Predictions of a model fitted to DFT for known or invented materials (not simulated directly)

PtY₆Br₁₀ (space group P-1, no. 2) was studied in ML-HSE06 hybrid DFT, where its estimated band gap equals 0.99 eV.
Sr4Mg2Si6Ge4N2O23 (space group C2) was studied in ML-DD-r2SCANH, where its estimated band gap equals 7.06 eV.
Within ML-HSE06 hybrid DFT, potassium yttrium pyrophosphate (space group P2/c, no. 13) is found to have an estimated band gap of 7.15 eV.
MgSr₁₀H₂Br₂N₆ (space group P4/mmm, no. 123) was studied in ML-HSE06 hybrid DFT, where its estimated band gap equals 1.96 eV.
Al3Ga5O12 (space group Ia-3d) was studied in ML-HSE06 hybrid DFT, where its estimated band gap equals 5.19 eV.
Within ML-HSE06 hybrid DFT, Gd₂Na₂PoO₆ (space group C2/m, no. 12) is found to have an estimated band gap of 3.94 eV.
Within ML-HSE06 hybrid DFT, PdY₂O₅ (space group Pnma, no. 62) is found to have an estimated band gap of 2.30 eV.
Within ML-GW (G₀W₀@HSE06), KRbGe2Bi2S8 (space group P-421m) is found to have an estimated band gap of 3.07 eV.
Within ML-HSE06 hybrid DFT, MgGa2SnAs4 (space group I-4) is found to have an estimated band gap of 1.13 eV.
U₃Sc₆Ca₆Cs₉Te₂₀S₄ (space group P-1, no. 2) was studied in ML-HSE06 hybrid DFT, where its estimated band gap equals 1.33 eV.
Sc₄Ce₂Cs₄SiS₁₃ (space group I-42d, no. 122) was studied in ML-DD-RSH-CAM with spin-orbit coupling, where its estimated band gap equals 3.67 eV.
Within ML-HSE06 hybrid DFT, PbAlYH (space group P3m1, no. 156) is found to have an estimated band gap of 0.00 eV.